ML-r2SCAN gives the Pd_Zr–Zr_Pd double antisite in cubic ZrFe4Pd (F-43m, no. 216) (charge: 0) an energy to exchange two nearby atoms of 0.7 eV. ML-r2SCAN predicts that monoclinic La7MoSe7Cl7O23F2 (P21/c, no. 14) has a mean electron effective mass of 20 electron masses. ML-r2SCAN gives the (10-1) facet of monoclinic CuZnGaS3 (P21, no. 4) a surface energy of 0.5 J/m². ML-r2SCAN predicts that the (0001) facet of rhombohedral NaAsTe (R-3, no. 148) (from the bulk band edges) has an ionization potential of 4.2 eV. ML-HSE06 gives orthorhombic CaZn2Te3 (Imm2, no. 44) a formation energy of -0.9 eV per atom. ML-r2SCAN predicts that tetragonal AlPd4Au3 (I4/mmm, no. 139) has a bulk modulus of 169 GPa. ML-r2SCAN predicts that orthorhombic Ce2S2Po (P21212, no. 18) has a mean electron effective mass of 3 electron masses. ML-r2SCAN gives the (01-12) facet of rhombohedral K2BaMo2O8 (R3m, no. 160) an ionization potential of 6.5 eV. ML-r2SCAN gives monoclinic C8H10N6O2 (P21/c, no. 14) a mean electron effective mass of 4 electron masses. ML-r2SCAN+rVV10 with HSE06 band edges gives 1L-SnSe2 supported on TaN(100) (remark: this method failed a lab check) an electron barrier of 0.1 eV. ML-r2SCAN+rVV10 with HSE06 band edges gives orthorhombic BaBr2(101)/hexagonal BeO(10-10) a valence offset (film less substrate) of 1.1 eV. ML-HSE06 with spin–orbit coupling predicts that InP0.4375As0.5625/Hg0.4375Zn0.125Mg0.4375Se on a (001) InP substrate (remark: this method failed a lab check) has a hole barrier from the first layer into the second of 0.7 eV. ML-r2SCAN+rVV10 gives matlockite-type CaHBr(001)/hexagonal MoSe2(0001) (remark: this method failed a lab check) a work of separation of 0.2 J/m². ML-r2SCAN predicts that triclinic CuNiSe2 (P-1, no. 2) has an estimated band gap of 0.0 eV. ML-r2SCAN+rVV10 gives bilayer NbNiTe5 (remark: this method failed a lab check) a work of separation of 0.35 J/m². ML-HSE06 predicts that the (110) facet of tetragonal Tl2CaWO6 (I4/m, no. 87) (from the bulk band edges) has an ionization potential of 5.7 eV.